Estimates from a network trained on simulations:

Cs5K3I8 (cesium potassium iodide) (R-3m, rhombohedral) was studied in ML-r²SCAN and r²SCAN+rVV10, where its static dielectric constant ε_0 equals 5.38.
Within ML-r²SCAN, K2Rb4Ni9Se12 (potassium rubidium nickel selenide) (Fddd, orthorhombic) is found to have a static dielectric constant ε_0 of 10.7.
AuInO3 (gold indium oxide) (Cmmm, orthorhombic) was studied in ML-r²SCAN, where its static dielectric constant ε_0 equals 12.2.
Within ML-r²SCAN, the Na-Li-Al-Sn compound NaLi7Al8Sn8 (F-43m, cubic) is found to have a static dielectric constant ε_0 of 21.4.
CdGa2S4 (cadmium gallium sulfide) (Fddd, orthorhombic) was studied in ML-r²SCAN, where its static dielectric constant ε_0 equals 9.4.
Within ML-r²SCAN and r²SCAN+rVV10, Fr2PbI2Br4 (I4/mmm, tetragonal) is found to have a static dielectric constant ε_0 of 12.2.
Within ML-r²SCAN and r²SCAN+rVV10, Mg5Al6Ga4Te12Se8 (C2/c, monoclinic) is found to have a static dielectric constant ε_0 of 8.9.
BaSi2B2O8 (Pnma, orthorhombic) was studied in ML-r²SCAN, where its static dielectric constant ε_0 equals 7.3.
Si2Cu2YSe5 (C2/m) was studied in ML-r²SCAN and r²SCAN+rVV10, where its static dielectric constant ε_0 equals 10.8.
CdPdAs2O7 (Imma) was studied in ML-r²SCAN, where its static dielectric constant ε_0 equals 11.5.
Cr3Si3GeO12 (C2/m, monoclinic) was studied in ML-r²SCAN+U and HSE06, where its static dielectric constant ε_0 equals 7.7.
Zn3Fe8GaO16 (zinc iron gallium oxide) (Pm, monoclinic) was studied in ML-r²SCAN, where its static dielectric constant ε_0 equals 16.4.
BaZn9Si4Ge4SbP29 (C2/m) was studied in ML-r²SCANh, where its static dielectric constant ε_0 equals 13.8.
RbGaSi7Te12 (P1) was studied in ML-r²SCAN, where its static dielectric constant ε_0 equals 7.3.
KInGa2GeTe3 (Pna21, orthorhombic) was studied in ML-r²SCAN+rVV10, where its static dielectric constant ε_0 equals 14.8.
Within ML-r²SCAN and r²SCAN+rVV10, LaScMn2S5 (lanthanum scandium manganese sulfide) (R3m, rhombohedral) is found to have a static dielectric constant ε_0 of 21.0.